Q: What does ML-r2SCAN+rVV10 give for amorphous Sr71Ir23W6 oxide (remark: a learned potential made the glass)?
A: The E-modulus is 55 GPa.

Q: What does ML-r2SCAN+rVV10 with HSE06 band edges give for AlP(110) (F4̄3m) with a NbN(100) (Fm3̄m) overlayer (remark: this method failed a lab check)?
A: The n-SBH is 0.86 eV.